Machine-learning estimates, not calculations

Within ML-r2SCAN+rVV10, BaMoO₃(100)/As₂Te₃(100) (remark: this method failed a lab check: work of separation) is found to have a work of separation of 0.7 J/m².

Ti₂O(0001)/AlB₂(101̄1) was studied in ML-r2SCAN+rVV10, where its work of separation equals 4.8 J/m².

ScSe(100)/RbGeI₃(100) was studied in ML-r2SCAN+rVV10 (remark: this method failed a lab check: work of separation), where its work of separation equals 0.4 J/m².

P4/mcc TaTe4(100) on Pm-3m Ti3AlC(100) was studied in ML-r2SCAN+rVV10, where its work of separation equals 1.5 J/m².

Nb₃Au(100)/Sr₂NBr(101̄4) was studied in ML-r2SCAN+rVV10 (remark: this method failed a lab check: work of separation), where its work of separation equals 1.6 J/m².

Within ML-r2SCAN+rVV10, Mo₃Si(111)/Ca₂GeO₄(101) (remark: this method failed a lab check: work of separation) is found to have a work of separation of 1.6 J/m².

Within ML-r2SCAN+rVV10, bcc W(100)/ScGe(111) is found to have a work of separation of 3.8 J/m².

Within ML-r2SCAN+rVV10, the Zr(0001)–antifluorite-type Na₂O(111) interface (remark: this method failed a lab check: a work of adhesion's change between two substrates) is found to have a work of separation of 0.7 J/m².

Within ML-r2SCAN+rVV10, YGe₃(010)/ScAuSn(100) (remark: this method failed a lab check: work of separation) is found to have a work of separation of 1.9 J/m².

Within ML-r2SCAN+rVV10, ScPtSb(100)/MgSe(100) is found to have a work of separation of 0.9 J/m².

Ru(0001)/Cu₂ZnGeSe₄(101) was studied in ML-r2SCAN+rVV10 (remark: this method failed a lab check: work of separation), where its work of separation equals 2.7 J/m².

Within ML-r2SCAN+rVV10, SrGa₄(103)/FeRh(110) is found to have a work of separation of 2.4 J/m².

Within ML-r2SCAN+rVV10, hexagonal Co(0001)/LiGa(111) is found to have a work of separation of 2.5 J/m².

Within ML-r2SCAN+rVV10, Ac(100)/AuSn(101̄0) is found to have a work of separation of 2.2 J/m².

Within ML-r2SCAN+rVV10, MnPt(101)/Pd₂Si(112̄1) is found to have a work of separation of 3.1 J/m².

Within ML-r2SCAN+rVV10, R-3m PtCoO2(0001) on Cmcm NiB(111) is found to have a work of separation of 5.4 J/m².

ZrC(100)/TaGe₂(101̄0) was studied in ML-r2SCAN+rVV10, where its work of separation equals 2.6 J/m².

Within ML-r2SCAN+rVV10, CuGaO₂(011̄2)/ZnRh₂O₄(100) is found to have a work of separation of 1.4 J/m².

Pm-3n Mo3Si(100) on Fm-3m PtIn2(110) was studied in ML-r2SCAN+rVV10, where its work of separation equals 2.8 J/m².

LaTe(100)/Co₂MnGa(100) was studied in ML-r2SCAN+rVV10, where its work of separation equals 2.1 J/m².

TiTc(111)/AlSb(111)B was studied in ML-r2SCAN+rVV10 (remark: this method failed a lab check: work of separation), where its work of separation equals 3.8 J/m².

WC(101̄0)/LiGa(110) was studied in ML-r2SCAN+rVV10, where its work of separation equals 2.5 J/m².

Within ML-r2SCAN+rVV10, Sc₂Te₃(001)/CaS(100) is found to have a work of separation of 0.4 J/m².

Within ML-r2SCAN+rVV10, P21/c As2Se3(010) on Fm-3m PbS(110) is found to have a work of separation of 0.4 J/m².

Within ML-r2SCAN+rVV10, Ca₃PN(110)/cubic ZnS(110) is found to have a work of separation of 0.7 J/m².

Y₄C₅(100)/VIr₃(100) was studied in ML-r2SCAN+rVV10, where its work of separation equals 2.9 J/m².

Within ML-r2SCAN+rVV10, Fm-3m Al(110) on Im-3m W(100) is found to have a work of separation of 5 J/m².

Within ML-r2SCAN+rVV10, Pm-3m ScPt3(111) on Pm-3m SrHg(100) is found to have a work of separation of 2.5 J/m².

Pnma TiSi(001) on Cmcm HfGe2(010) was studied in ML-r2SCAN+rVV10, where its work of separation equals 2.7 J/m².

Within ML-r2SCAN+rVV10, CaNb₂O₄(011)/SnO₂(110) is found to have a work of separation of 2.3 J/m².

Within ML-r2SCAN+rVV10, Be(101̄0)/LaBr₃(112̄0) (remark: this method failed a lab check: work of separation) is found to have a work of separation of 0.4 J/m².

Cu₃TaSe₄(100)/ZrSe₃(001) was studied in ML-r2SCAN+rVV10, where its work of separation equals 0.5 J/m².